# Values estimated by a neural network for real and hypothetical materials

Q: What does ML-r2SCAN+U and HSE06 give for SrSiOF4 (Pbcm)?
A: The largest ωLO among the polar modes is 978 1/cm.